| formula | symmetry | case | theory | remark | result |
|---|---|---|---|---|---|
| β-aluminum fluoride | - | Al-site Si (Si<sub>Al</sub>), Δμ at the growth limit of lowest defect ΔH<sub>f</sub> | ML-r²SCAN with HSE06 band edges | further charges may be stable | formation energy for E<sub>F</sub> in the middle of the band gap -0.04 eV |
| technetium in molybdenum at 850 K | - | - | ML-DFT (r2SCAN) | - | Gibbs energy of GB segregation -0.34 eV |
| tetragonal PdLi<sub>2</sub>F<sub>6</sub> | P4<sub>2</sub>/mnm | - | ML-DFT (r2SCAN) | - | effective mass of holes 5.3 m0 |
| Pt<sub>3</sub>Sn(111)/ZrSe<sub>2</sub> monolayer junction | - | - | ML-r²SCAN+rVV10 | - | work of separation without relaxation 0.99 J/m^2 |
| Pm-3m NbIr3(100) on Pm-3m CoAl(110) | - | - | ML-r²SCAN+rVV10 | this method failed a lab check | work of separation W<sub>sep</sub> 5.17 J/m^2 |
| a-Al<sub>2</sub>O<sub>3</sub>–Ba<sub>3</sub>Ga interface | - | - | ML-DFT (r2SCAN) | a learned potential made the glass; this method failed a lab check | effective work function of the metal on the dielectric 3.23 eV |
| Ac2CS | R-3m | - | ML-DFT (r2SCAN) | - | incompressibility 79 GPa |
| cubic CaSi<sub>3</sub> | Pm-3m | - | ML-PBEsol + SOC | - | ρ(300 K) 22.9 μΩ·cm |